Q: What does ML-DFT-HSE06 give for Br4 Ni1 Sr1 in Cmc21?
A: The reflectance below the gap is 0.10.

Task: estimate the ML-DFT-HSE06 result for Al2 Bi2 O7 Ra1 in C2.
Answer: reflectance below the gap 0.09

Task: estimate the ML-DFT-HSE06 result for Cr1 K3 O8 P2 in C2/m.
Answer: reflectance below the gap 0.062

Task: estimate the ML-DFT-HSE06 result for Al1 Bi1 Ge2 O12 Sr1 Ti2 in P21/c.
Answer: reflectance below the gap 0.11

Task: estimate the ML-DFT-HSE06 result for At3 H3 O1 Pt1 in Ccc2.
Answer: reflectance below the gap 0.19

Q: What does ML-DFT-r2SCAN give for As4 Ca1 Si2 Zn1 in I-4?
A: The reflectance below the gap is 0.28.

Task: estimate the ML-DFT-r2SCAN result for O2 Sr1 in Pa-3.
Answer: reflectance below the gap 0.07

Task: estimate the ML-r2SCAN and r2SCAN+rVV10 result for S6 Sc2 Sr1 Ti1 in Cmcm.
Answer: reflectance below the gap 0.22